Machine-learning estimates, not calculations

ML-predicted HSE06 predicts that Lu(Si)-Al(Si) in 4H-carborundum (space group P6_3mc) (remark: shallow levels aren't counted) has an E(2−/−) - E_VBM of 1.41 eV.
estimated HSE06 gives H(i)-Cd(Hf) in ferroelectric orthorhombic hafnium(IV) oxide a binding energy Eb (Cd(Hf)⁰ + H(i)⁺ -> (Cd(Hf)–H(i))⁺, energy cost of separating the pair) of 0.47 eV.